| Formula | Space group | Theory | Estimated smallest same-k valence-to-conduction gap with SOC [eV] |
|---|---|---|---|
| Sb₂Se₄Zn | Cmc2₁, orthorhombic | ML-r²SCAN+rVV10 | 1.11 |
| Ti2CuIrSb2 | Pm | ML-r2SCAN | 0.79 |